Estimates, from a fitted model

Columns: ML-estimated bandgap [electron volts]; ML-estimated formation energy [eV/atom]
AgBiSe₀.₇₅S₀.₂₅O | 1.05 -0.69
AsCsO₃ | 5.04 -1.79
LaSe0.05S1.95 | 2.30 -2.11
Ba₀.₁N₃PSr₁.₉ | 3.39 -1.22
Cs₁.₈₅Rb₀.₁₅SeO₄ | 5.28 -1.66
In2FeS3.2Se0.8 (space group Fd-3m) | 1.33 -0.68
Al₂.₇Ga₀.₃Si₀.₀₀₀₃N₃ | 5.67 -1.55
InTe₁.₈₄Cu₀.₅₅Tl₀.₁₆Ag₀.₄ | 0.86 -0.31